Neural-network predictions for real and hypothetical materials (not first-principles results).

Rb<sub>2</sub>CdU<sub>3</sub>O<sub>11</sub> (space group R32, rhombohedral) by ML-r²SCAN+U -> C13 57 GPa
B7H6N2 (space group P21) by ML-r²SCAN+rVV10 -> C13 14 GPa
Pd5YSe (space group P4/mmm) by ML-r2SCAN meta-GGA -> C13 112 GPa
Te<sub>3</sub>AuSn<sub>3</sub>Ge<sub>2</sub> (space group P-62m, hexagonal) by ML-r2SCAN meta-GGA -> C13 38 GPa